Estimated by a model fitted to DFT

compound & method & remark & work of separation [J/m^2] \\
\hline
bct In(110) grown on cubic V$_{3}$Sb(100) & ML-r2SCAN+rVV10 & - & 2.6 \\
hexagonal Mo$_{2}$GaC(0001) grown on β-Li$_{3}$Sb(111) & ML-r2SCAN+rVV10 & this method failed a lab check: work of separation & 2 \\
orthorhombic HfSi(001) grown on α-Ti$_{2}$Se(100) & ML-r2SCAN+rVV10 & - & 2.8 \\
TiN(001) on V-terminated cubic perovskite-type SrVO$_{3}$(001) & ML-r2SCAN+rVV10 & this method has passed no lab check, and failed one on pairs that react & 1.6 \\
cubic LaMg(100) grown on hexagonal Hf$_{5}$Al$_{3}$N(10$\bar{1}$0) & ML-r2SCAN+rVV10 & - & 2.3 \\
I4/mmm Pr2O2Te(101) on Fm-3m Tl2PtCl6(111) & ML-r2SCAN+rVV10 & - & 0.7 \\
cubic ScPt$_{3}$(100) grown on hexagonal PtSn(10$\bar{1}$1) & ML-r2SCAN+rVV10 & - & 3.1 \\
face-centered cubic Pd(110) grown on hexagonal ScTe(10$\bar{1}$1) & ML-r2SCAN+rVV10 & - & 3.8 \\
413 MAX phase AlTi$_{4}$N$_{3}$(0001) grown on cubic C(110) & ML-r2SCAN+rVV10 & this method failed a lab check: work of separation & 6.8 \\
cubic YH$_{2}$(111) grown on monoclinic NbSb$_{2}$(10$\bar{1}$) & ML-r2SCAN+rVV10 & - & 1.5 \\
MgCu2-type NdPt$_{2}$(100) grown on face-centered cubic Rh(100) & ML-r2SCAN+rVV10 & - & 4.1 \\
cubic SrPd$_{2}$(110) grown on tetragonal AlInP$_{2}$(100) [zincblende (110)] & ML-r2SCAN+rVV10 & this method failed a lab check: work of separation & 1.9 \\